Estimates, from a fitted model

Columns: ML-estimated band gap energy [eV]; ML-estimated thermal conductivity [W/(m K)]; ML-estimated atomic volume [Å^3]
CsPbI₀.₄Br₂.₆ (space group #62) is 2.3 0.24 39.4
Li₀.₅ZnCu₁.₅SnS₄ is 1.6 2.4 20.2
PbBi₀.₉Co₀.₁O₂Br is 2.3 0.74 20.6
Ba₃Tm₂Te₂S₄ is 2.3 1.2 30.6
Li₂Be₀.₈Co₀.₂F₄ (space group #148) is 5.6 2.7 10.49
EuSe₀.₉₅S₀.₀₅ is 2.1 2.7 29.5
AlCdSnSb₃ is 0.63 2.2 31.7
VZn₂InO₆ is 2.9 3.0 11.78
NaSr₀.₉₅Zn₀.₀₅Sb is 1.3 1.3 31.3
BiI0.37Br0.63 is 0.17 0.59 35.5
Zn₂Si is 0.9 9 17.36
BaSiAg₂Se₄ is 1.8 0.47 25.8
RbGaF₄ is 8.4 2.5 14.89
FeGeTe₃ is 0.44 1.7 27.0
Bi₀.₀₂Sb₁.₉₈AsSe₂ is 0.70 0.77 26.0
Na₅GdPCO₇ is 5.1 1.5 13.08
Ba1.95Sr0.05AlTe4 is 1.4 0.71 36.4
Ba₃Tm₂Zn₅O₁₁ is 3.7 2.0 14.32
Rb₂RuI₆ is 1.1 0.54 39.3
Ba₂GdInS₅ is 2.9 1.0 26.5
LiBiRu₂Se₆ is 0.40 1.1 21.2
K5ZrP3S12 is 2.7 0.9 26.4
SrY₂S₃.₆Se₀.₄ is 3.0 2.0 24.6
CuGa₂S₄ is 1.6 3.1 19.81
K₄Tm₂SO₈ is 5.1 1.3 16.32
Mg₂SbN₃ is 2.8 17 13.39
BaZr₂Cd₂I₂F₁₂ is 4.1 1.0 19.44
SnC₁₆H₂₂Br₂Cl₆N₂ (space group #2) is 3.0 1.5 12.94
NaAlP2S6 is 3.3 1.5 22.4
In₄Bi₃O₁₀ is 2.6 2.2 13.97
K₆TaCsAs₄ is 1.3 0.73 34.8
Cs₂SnI₁.₁₈Cl₄.₈₂ is 3.1 0.56 33.8